Machine-learning estimates for real and hypothetical materials (not first-principles results):

We ran ML-DFT (r2SCAN) on Hf12TlBiGe4Rh6 (space group P-6, No. 174) and found that its shear modulus μ is 58 GPa.
We ran ML-r²SCAN+rVV10 and HSE06 on C4H7CuNO5 (space group P21/c) and found that its static εr is 4.18.
When Be4As2S (space group Cmcm, No. 63) is calculated with ML-DFT (r2SCAN), the estimated bandgap energy is 0.88 eV.
We ran ML-DFT (r2SCAN) on Y2CuTe4 (space group Fd-3m, No. 227) and found that its Drude plasma frequency is 2.26 eV.
When C13H14Cl2Br2Pb (space group P21/m) is calculated with ML-r²SCAN+rVV10, the effective mass of electrons is 1.25 m_e.
We ran ML-r²SCAN+rVV10 on Ba4AsSe3 (space group Pm-3m, No. 221) and found that its bulk modulus is 38.2 GPa.
When Sr2Pd3CuSn4 (space group P-4m2, No. 115) is calculated with ML-DFT (r2SCAN), the heat of formation is -0.64 eV atom⁻¹.
We ran ML-r²SCAN+rVV10 on fcc Al(111)/spinel Mg2GeO4(110) (remark: this method failed a lab check) and found that its W_sep is 2.06 J/m^2.
When TlAgW2O8 (space group I-4) is calculated with ML-DFT (r2SCAN), the bulk modulus is 84 GPa.
When the (-111) surface plane of BaSr3Co4O12 (space group P1, No. 1) is calculated with ML-r²SCAN+U, the surface energy σ is 0.90 J/m^2.
When YAl0.25In0.75O3/NaNbO3 on BaTiO3(001) is calculated with an ML model of a dielectric-dependent hybrid + spin-orbit coupling (remark: this method failed a lab check), the ΔEv (YAl0.25In0.75O3 relative to NaNbO3) is -0.07 eV.
We ran ML-DFT (r2SCAN) on Ti5Au4P4 (space group I4/m, No. 87) and found that its bulk modulus is 149 GPa.
When NaLiF2 (space group C2/c, No. 15) is calculated with ML-DFT (r2SCAN), the bulk modulus is 52 GPa.
When Ag and Pd on each other's sites in AgPdF6 (space group P-1) (charge: 0) is calculated with ML-DFT (r2SCAN), the antisite pair formation energy (nearby sites) is 1.52 eV.
We ran ML-r²SCAN and r²SCAN+rVV10 on K6SCl4 (space group Fdd2, No. 43) and found that its electronic part of the relative permittivity (εel) is 2.45.
We ran ML-DFT (r2SCAN) on IrCu8 (space group I4/mmm) and found that its bulk modulus is 180 GPa.